Estimates, from a fitted model

# ML-estimated Young's modulus E [GPa]; ML-estimated formation enthalpy [eV/at.]; ML-estimated atomic volume [Å³]; ML-estimated Debye characteristic temperature [K]; ML-estimated volume modulus [gigapascals]
Tm2MgSc2O7 is 220, -3.80, 11.78, 521, 167
Mg₄Sn₂Si is 71, -0.21, 23.9, 326, 45.7
TiP₁.₄₇₇₅B₀.₄₉₂₅ is 240, -0.96, 14.18, 602, 135
GdCuGe is 120, -0.70, 19.59, 304, 84
AgCoNb (Fm3̄m) is 180, 0.06, 15.11, 321, 170
NiIr is 340, 0.02, 12.57, 389, 275
Co₂Se is 100, -0.17, 13.73, 291, 105
Gd0.05Ce0.95Ni3 is 120, -0.36, 14.73, 276, 128
HoB₂N₂ (P4/mbm) is 260, -1.26, 10.03, 560, 163
Gd2SbBr3 is 39, -1.81, 32.4, 173, 29.9
Ti₀.₇₉Nb₀.₂₁C is 480, -0.94, 10.62, 868, 254
Fe3.3Ge0.7N0.95 is 180, -0.10, 10.92, 390, 173
CuGeMn is 120, -0.11, 14.18, 330, 92
VNbTe is 110, -0.37, 19.30, 262, 78
Ba3Nd2GeO4 is 80, -2.62, 23.1, 263, 66
LaSn₈Rh₄ is 140, -0.57, 21.1, 272, 112
Ti₀.₄₉₆₈Mn₀.₀₄₃₂Ta₀.₃₈V₀.₀₈C (Fm3̄m) is 480, -0.82, 10.58, 689, 280
Zr₀.₅Ta₀.₅Ru is 220, -0.58, 16.35, 317, 230
Cu₃Ga is 120, -0.13, 12.45, 317, 129
Cr₀.₄₁W₀.₅₉ is 350, 0.05, 14.22, 425, 266
Si₆Ag₇ is 100, 0.09, 17.28, 287, 94
Al(MnCo)₂ is 220, -0.27, 12.21, 453, 146
Er₀.₆₆₇Yb₀.₆₆₇Lu₀.₆₆₇Ge₁.₂Si₀.₈O₇ is 180, -3.17, 12.56, 447, 150
Ta0.6V0.4C is 503, -0.67, 10.35, 663, 317